formula	symmetry	system	functional	remark	result
Cr2CaO4	P21/c	Cr_Ca defect	ML-DD-RSH-CAM	further charges may be stable	(+1/0) charge transition level above the VBM 2.78 eV
Sb(0001)/Mo-terminated tungsten carbide-type MoC(0001)	-	-	ML-r2SCAN+rVV10	this method failed a lab check	work of separation W_sep 1.74 J m-2
Hf2Cu/Si(001) Schottky contact, with Ge segregated at the interface	-	-	ML-r2SCAN with HSE06 band edges	this method failed a lab check	Schottky barrier height for electrons 0.30 eV
a-Hf0.79Ti0.12La0.09O1.955	-	-	ML-r²SCAN	a learned potential made the glass	static dielectric constant 20.6
a-YLaOxNy (Y:La = 72:28, O:N = 57:43)	-	-	ML-r2SCAN+rVV10	a learned potential made the glass	formation energy -2.73 eV/atom
Ba2Ca3O5	P-3m1	-	ML-r2SCANh	-	enthalpy of formation -2.95 eV/atom
W3Tm2O12	Pba2	-	ML-r2SCANh	-	electronic dielectric constant 2.93
CdCN2(01-12) [R-3m] covered by SrMg2N2(0001) [P-3m1]	-	-	ML-r2SCAN+rVV10 with HSE06 band edges	-	VBM of SrMg2N2 relative to CdCN2 0.91 eV
Sn2BiSbAu4S4	F-43m	-	ML-r²SCAN	-	predicted bandgap energy 0.00 eV
a-Si0.82Mg0.18O1.82	-	-	an ML model of a learned potential	-	volumetric mass density 2.28 g/cm³
bilayer LuOBr	-	-	ML-r2SCAN+rVV10	this method failed a lab check	ideal work of separation 0.272 J m-2
Ga5As3Te3	Cm	-	ML-r²SCAN	-	modulus of rigidity (G) 32.2 GPa
Sn2GeO6	Pnnm	-	ML-r2SCAN+rVV10	-	predicted bandgap energy 1.98 eV
BaGe	I41/amd	-	ML-r2SCAN+rVV10	-	predicted bandgap energy 0.00 eV
amorphous Ge41Ga30La29 oxide	-	-	ML-r2SCAN+rVV10	a learned potential made the glass	formation energy -2.41 eV/atom
Al0.5Ga0.5As/Mg0.6875Hg0.3125S0.625Se0.375 on Si0.34375Ge0.65625(001)	-	-	ML-HSE06 with spin–orbit coupling	this method failed a lab check	VBM of Al0.5Ga0.5As relative to Mg0.6875Hg0.3125S0.625Se0.375 1.15 eV